Machine-learning estimates, not calculations

| Formula | Symmetry | Case | Method | Binding energy (positive if they attract) (between neutral defects) [eV] |
|---|---|---|---|---|
| HfO2 | Pca21 | Fe on Hf's site next to interstitial O | ML-HSE06 | 0.52 |